Learned estimates of DFT results for materials that may not exist.

La (P63/mmc), dilute Ga solute by ML-r2SCAN → solution energy relative to the elemental solute -0.9 eV
titanium in tantalum at 500 K by ML-r2SCAN → ΔG<sub>seg</sub> (bulk → GB) -0.4 eV
HfIr<sub>3</sub>/BP(001) by ML-r2SCAN → interface energy 1.4 J/m^2
Ca0.5Pb0.5HfO3/LaLuO3 on LaScO3(001) by an ML model of a dielectric-dependent hybrid + spin-orbit coupling (remark: this method failed a lab check) → hole barrier from Ca<sub>0.5</sub>Pb<sub>0.5</sub>HfO<sub>3</sub> into LaLuO<sub>3</sub> 0.6 eV
potassium magnesium fluoride (K<sub>2</sub>MgF<sub>4</sub>) (No. 14) by ML-r2SCAN (remark: without LO-TO splitting) → top zone-centre optical mode 524 cm-1
Co3Bi on amorphous HfO2 by ML-r2SCAN (remark: a learned potential made the glass; this method failed a lab check) → gate electrode EWF 4.3 eV
non-crystalline SiBAlON (23.6 at.% Si, 7.9 at.% B, 7.9 at.% Al, 40 at.% O and 20.6 at.% N) by ML-r2SCAN with HSE06's shift (remark: a learned potential made the glass; this method failed a lab check) → estimated Tauc gap energy E<sub>T</sub> 5.5 eV
rhenium indium nitride (Re<sub>2</sub>In<sub>4</sub>N) (No. 194), (0001)-oriented surface by ML-r2SCAN → surface energy γ 0.5 J/m^2
magnesium scandium sulfide (MgSc<sub>2</sub>S<sub>4</sub>) (No. 10) by ML-r2SCAN+rVV10 → m<sub>h</sub> 0.8 m_0
amorphous Al64Ti22Bi14 oxide by ML-r2SCAN+rVV10 (remark: a learned potential made the glass) → Young's modulus 126 GPa
Ca2SnGeTe4 (P2/m) by ML-HSE06 → estimated E<sub>gap</sub> 1.6 eV
Ti2Pd3 on Ge(110) by ML-r2SCAN → interface energy 0.2 J/m^2
wurtz-stannite Ag<sub>2</sub>CdGeS<sub>4</sub>, (120)-oriented surface, from the bulk band edges by ML-r2SCAN → IP 5.7 eV
Ti6NbCuBi5 (P-6m2), (0001) surface by ML-r2SCAN → surface energy γ 0.9 J/m^2
non-crystalline TaSiON (23.2 at.% Ta, 8.6 at.% Si, 53.8 at.% O and 14.3 at.% N) by ML-r2SCAN+rVV10 (remark: a learned potential made the glass) → Young's modulus 105 GPa
Ni(111) on Mg-ended MgB2(0001) (aluminium diboride structure) by ML-r2SCAN+rVV10 (remark: this method failed a lab check) → interfacial work of separation 3.5 J/m^2
Nd-Co-Hg compound NdCoHg (No. 62), neutral v<sub>Co</sub>, μ_Co at the Co-rich limit by ML-r2SCAN → E<sub>form</sub> 0.2 eV
Cu3Ag2Au (R-3) by ML-r2SCAN → estimated E<sub>gap</sub> 0.0 eV
Rb<sub>3</sub>(HPO<sub>4</sub>)(H<sub>2</sub>PO<sub>4</sub>) (No. 8) by ML-r2SCAN → electron effective mass 0.5 m_0
Be2GeSiAs4 (I-4), Si on Be's site by ML-r2SCAN with HSE06 band edges (remark: further charges may be stable) → (1+/0) CTL above the VBM 1.2 eV
β-Al<sub>1.25</sub>In<sub>0.25</sub>Ga<sub>0.5</sub>O<sub>3</sub>/β-Al<sub>0.75</sub>In<sub>0.5</sub>Ga<sub>0.75</sub>O<sub>3</sub> heterostructure grown on β-Ga<sub>2</sub>O<sub>3</sub>(001) by an ML model of a dielectric-dependent hybrid + spin-orbit coupling (remark: this method failed a lab check) → electron barrier from β-Al<sub>1.25</sub>In<sub>0.25</sub>Ga<sub>0.5</sub>O<sub>3</sub> into β-Al<sub>0.75</sub>In<sub>0.5</sub>Ga<sub>0.75</sub>O<sub>3</sub> -0.6 eV
sodium zinc chloride (Na<sub>2</sub>ZnCl<sub>4</sub>) (No. 33), (110)-oriented surface, from the bulk band edges by ML-r2SCAN+rVV10 → IP 7.7 eV
scandium aluminum telluride (ScAl<sub>3</sub>Te<sub>6</sub>) (No. 166), (0001)-oriented surface, from the bulk band edges by ML-r2SCAN+rVV10 → IP 5.3 eV
C6H4P4N2F8 (P-1) by ML-G0W0 with spin-orbit coupling → estimated E<sub>gap</sub> 7.0 eV